ML-r²SCAN gives B₄BiO₁₂Sc₃ [R32] (at 300 K) a median phonon group velocity (heat-carrying modes) of 2.65 km/s.
ML-r2SCAN+rVV10 predicts that Al2Ga2As3P [R3m] has an electron effective mass along c of 0.241 m_e.
ML-r2SCAN+rVV10 shifted to the HSE06 gap predicts that CsScAs2SeS6 [P-1] has a direct absorption coefficient at 589 nm of 0.0 per μm.
ML-r2SCAN+U gives NiO₆PtSr₂ [Cm] an elastic stiffness C33 of 216 GPa.
ML-r²SCAN predicts that Bi₄O₁₁P₂ [Cm] has an Eb (electron polaron) of 154 meV.
ML-r²SCAN predicts that Al₉Ni₂Y [P2/c] has a minimum principal-axis bare plasma energy ħω_p,min of 3.24 eV.
ML-r2SCAN+rVV10 and r2SCAN gives Po₄SeSr₅ [C2/m] a Fröhlich polaron coupling constant for holes of 1.50.
ML-r²SCAN predicts that SrHfTeO6 [P-1] has an Eb (electron polaron) of 161 meV.
ML-r²SCAN predicts that Ba2CuRuO6 [P4/mbm] has a magnitude of the spin polarisation P at the Fermi energy of 47.5 %.
ML-r²SCAN predicts that BaRu₄Y₃ [R3̄m] has a universal elastic anisotropy (AU) of 1.41.
ML-r2SCAN+rVV10 gives Bi₂Mg₄Sb [I4̄2d] a cohesion energy calculated with SO coupling of 2.29 eV per atom.
ML-r²SCAN predicts that AcPtGe3 [I4mm] has an Im ε_inter at ħω = 1.25 eV of 24.4.
ML-r²SCAN gives AsSiV₂ [P6̄m2] a hyperbolic bandwidth of 0.000 eV.
ML-r2SCAN + spin-orbit coupling gives OSb₂Te₂ [P4/nmm] a magnitude of the conduction-band spin splitting of 0.0 meV.
ML-r²SCAN predicts that Li2NiZnAs2 [F-43m] has a Young's modulus of 99 GPa.
ML-r²SCAN predicts that GaO₈Si₃Tl [P1̄] has an estimated band gap with SOC of 4.78 eV.
ML-r²SCAN predicts that Cu₂InIrSc₄ [R3̄m] has a reflectance at a wavelength of 450 nm of 39.9 %.
ML-r2SCAN+U predicts that AgF₆PbSc [C2/c] has a vibrational free energy at 200 K of 14.8 meV/atom.
ML-r²SCAN gives Au₃BiIn₄Sr₂ [P4̄m2] an estimated band gap with SOC of 0.00 eV.
ML-r²SCAN predicts that Rh₇Sc₁₆Ti₆ [Fm3̄m] has a B/G of 2.98.
ML-r²SCAN predicts that Ti2SeSi [P21/m] has a ρλ along the worst axis of 44.0 ×10⁻¹⁶ Ω m².
ML-r²SCAN predicts that In₄Sc₄Sn [I4/mmm] has a ρλ along the worst axis of 21.0 ×10⁻¹⁶ Ω m².
ML-r2SCAN+rVV10 predicts that Gd₂Mg₄MnRh₂Y [P3m1] has a vibrational free energy at 600 K of -174 meV/atom.
ML-r2SCAN+rVV10 predicts that MnTe₃ [Cmcm] has an estimated band gap with SOC of 0.00 eV.
ML-r2SCAN+rVV10 shifted to the HSE06 gap gives Na₃Ni₂S₆Sb [C2/m] an estimated energy difference ΔE (absorption onset minus band gap) of 0.221 eV.
ML-r²SCAN gives Ag₄GaZn [C2/m] an Im ε_inter at ħω = 3 eV of 7.40.
ML-r²SCAN predicts that K3LiMgNiAs2S2 [P2221] has a vibrational free energy at 298 K of -21 meV/atom.
ML-r²SCAN predicts that Al₈FeGe₈In₇ [P1̄] has an elastic stiffness C11 of 104 GPa.
ML-r2SCAN+rVV10 with HSE06 band edges predicts that cubic lanthanum aluminate (110) on top of rhombohedral barium titanate (112̄0) has a band offset CBM(LaAlO₃) − CBM(BaTiO₃) of 1.25 eV.
ML-r²SCAN predicts that Se₂TlV [R3̄m] has a reflectance at a wavelength of 633 nm of 37.6 %.
ML-r²SCAN gives NiIr3Cr3 [R-3] an Im ε_inter at ħω = 1 eV of 63.
ML-r²SCAN predicts that Hf₃Ho₂K₂O₁₂Th [Pmn2₁] has a cv at 298 K of 0.297 J/g·K.